Estimates from a network trained on simulations for known or invented materials

With ML-r2SCAN, we obtain for RuCr3Al3TiO12 in R-3 a r2SCAN-BTE orientationally averaged lattice thermal conductivity at 300 K in the isotopically pure limit of 19 W/m·K.

Calculations on Pm-3m LaAlO3(110) on Fm-3m TaC(100) with ML-r2SCAN+rVV10 (remark: this method failed a lab check) yield a separation work of 1.6 J m-2.

With ML-r2SCAN, we obtain for Ca3Mo on amorphous ZrO2 (remark: a learned potential made the glass) a rigid work of separation of 3.4 J m-2.

Calculations on WGaNaTeO8 in P2 with ML-r2SCAN yield an ε_elec from r2SCAN of 3.9.

With ML-HSE06, on the structure from r2SCAN+rVV10, we obtain for β-BiKS2 a high-frequency dielectric constant (HSE06) of 6.9.

Calculations on MnSc2C in Pmmm with ML-r2SCAN yield an intrinsic resistivity at 300 K of 52 μΩ·cm.

With ML-r2SCAN, we obtain for MgPt6Zn in P4/mmm an ωp of 6.0 eV.

Calculations on amorphous Si0.59Ta0.41OxNy (N/(N+O) = 0.14) with ML-HSE06 (remark: a learned potential made the glass) yield a predicted energy gap including band tails of 3.8 eV.

Calculations on F2OSe2 in P-1 with ML-r2SCAN+rVV10 yield a r2SCAN-BTE orientationally averaged lattice thermal conductivity at 300 K in the isotopically pure limit of 1.4 W/m·K.

With ML-r2SCAN, we obtain for Al4Ca3O9 in P-1 (at T = 300 K) a κ_lat without phonon-isotope scattering of 4 W/m·K.

Calculations on Ni2B (110) on a monoclinic ZrO2 (11-1) substrate with ML-r2SCAN+rVV10 (remark: this method failed a lab check) yield a separation work of 1.8 J m-2.

With ML-r2SCAN+rVV10, we obtain for PbF2 (111) on a NaErS2 (10-14) substrate (remark: this method failed a lab check) a separation work of 0.9 J m-2.